{"formula": "SrZnS2", "sg": "Cmc21", "xc": "ML-r²SCAN", "predicted band gap [eV]": 2.47}
{"formula": "Sn2Nb2C3O", "sg": "R-3m", "xc": "ML-r²SCAN", "predicted band gap [eV]": 0.00}
{"formula": "LaMo6Te8", "sg": "R-3", "xc": "ML-r2SCAN+rVV10", "predicted band gap [eV]": 0.00}
{"formula": "Ag3Hg(AsO4)Te", "sg": "P212121", "xc": "ML-r²SCAN", "predicted band gap [eV]": 0.56}
{"formula": "KInP2S7", "sg": "C2", "xc": "ML-r2SCAN+rVV10", "predicted band gap [eV]": 2.47}
{"formula": "UV4N4", "sg": "P3m1", "xc": "ML-r²SCAN", "predicted band gap [eV]": 0.00}
{"formula": "Ta2V8Ga3Ir3", "sg": "Immm", "xc": "ML-r²SCAN", "predicted band gap [eV]": 0.00}
{"formula": "ZrBe3Fe9Si5", "sg": "R3m", "xc": "ML-r²SCAN", "predicted band gap [eV]": 0.00}